Machine-learning estimates, not calculations

- hexagonal technetium(0001) on top of orthorhombic dinickel germanide (100): ML-r²SCAN+rVV10 work of separation (WoS) 3.66 J/m²
- cubic silver bromide (100) on top of tetragonal nickel fluoride (110): ML-r²SCAN+rVV10 work of separation (WoS) 0.48 J/m²
- Pm-3m TiRe(110) on Pm-3m NdZn(110): ML-r²SCAN+rVV10 work of separation (WoS) 3.37 J/m²
- Pm-3m LaCd(100) on I4/mcm TiSb2(101): ML-r²SCAN+rVV10 work of separation (WoS) 2.22 J/m²
- P6/mmm ThIr5(0001) on Pm-3m PrHg(110): ML-r²SCAN+rVV10 work of separation (WoS) 3.96 J/m²
- orthorhombic yttrium monosilicide (001) on top of cubic FeCo(110): ML-r²SCAN+rVV10 work of separation (WoS) 2.81 J/m²
- tetragonal tin(110) on top of trigonal MgAl2C2(0001): ML-r²SCAN+rVV10 (remark: this method failed a lab check: work of separation) work of separation (WoS) 0.89 J/m²
- Os(0001) on B-ended AlB2(0001) (aluminium diboride structure): ML-r²SCAN+rVV10 (remark: this method has passed no lab check, and failed one on pairs that react) interfacial cleavage energy 3.97 J/m²